These calculated values have been blurred a little, so none is exact

HfO$_{2}$ (Pca2$_{1}$), pair made of a La dopant on a Hf site and a C dopant on an O site
functional: approximate hybrid DFT (HSE06)
complex binding energy (positive = bound) for $\mathrm{C_{O}}$′′ + $\mathrm{La_{Hf}}$′ -> ($\mathrm{C_{O}}$-$\mathrm{La_{Hf}}$)′′′: -1.13 eV